Learned estimates of DFT results (not calculations).

Compound; Symmetry; Theory; Conduction-band effective mass [m₀]
Ce2Zr3Sn4S18; P-31m; ML-HSE06 with spin-orbit coupling where it matters; 3.9
ZrTeS4; C2/m; ML-r²SCAN+rVV10; 0.43
NaAgCuF6; P4mm; ML-r²SCAN+U; 2.01
Ba4Co6F19; C2; ML-r²SCAN+U; 46
C11H15ClN4O; P-1; ML-r²SCAN+rVV10; 6.6
Cr7Ga9Mo4Ir7O51; C2/c; ML-r²SCAN+U; 6.8
Sb2XeF12; P21; ML-DFT-r2SCAN; 3.7
Y10Lu8O27; P1; ML-DFT-r2SCAN; 0.52
AgCuK2O4; I-42m; ML-DFT-r2SCAN; 2.02
Na3Sb2AsP6O21; C2; ML-r²SCAN+rVV10; 3.3
CaCdSe2; P-421c; ML-DFT-r2SCAN; 0.250
SrTa2N4; Cc; ML-DFT-r2SCAN; 1.80
Ba2TaO3N; Immm; ML-DFT-r2SCAN; 0.36
Al2TiF2Br6; C2/m; ML-r²SCAN+U+rVV10; 19.6
HfTi3SiPb4O14; I4mm; ML-DFT-r2SCAN; 1.24
TlGeSe3; P1; ML-r²SCAN+rVV10; 0.63
AcBiCr2O6; R3; ML-r²SCAN+U; 0.73
Cs4Rb6Al5Ga5Se20; P212121; ML-r²SCAN+rVV10; 0.38
Sc3Mn2In3Se13; P61; ML-DFT-r2SCAN; 1.63
NaGa(PO4)F; C2/c; ML-DFT-r2SCAN; 0.47
SrYAuTeSe2; Pmmn; ML-r²SCAN+rVV10; 0.56
N15H11BrO2S; P-1; ML-r²SCAN+rVV10; 14.7
Cs2KTlZn2B4O10; P-1; ML-DFT-r2SCAN; 1.19
Bi2In3O5F5; P-1; ML-DFT-r2SCAN; 0.70